These calculated values have been blurred a little, so none is exact.

For Zr diffusing interstitially in tetragonal HfO4Si (I4_1/amd, zircon-type, q=+4), the migration energy (E_m) parallel to [0 0 1] expected from approximate r2SCAN is 0.85 eV.
The approximate r2SCAN+rVV10 number for the ideal work of separation (W_sep) of Ti3InN (100) on top of SnO (001) (remark: this method failed a lab check: work of separation) is about 1.16 J m⁻².
For P-4m2 Si3Ge(110) [diamond structure (100)] on Cmcm InPO4(011), the band offset CBM(Si3Ge) − CBM(InPO4) expected from approximate r2SCAN+rVV10 with HSE06 band edges is about 0.1 eV.
Estimated electron barrier height shift for In substituting for Si in plane 3 (site 1, 4 Si neighbors) at the a-Ti0.50Si0.50/Si interface, sample 3 (approximate r2SCAN (Ansatz, unrelaxed)): about 0.31 eV.
The E_seg (from bulk Si) obtained with approximate r2SCAN for a substitutional P impurity (Ge or Si site) at the Si0.5Ge0.5-on-Si(001) interface (1.69×10¹⁴ cm⁻²) (remark: the alloy is an ordered stand-in) is -0.02 eV.
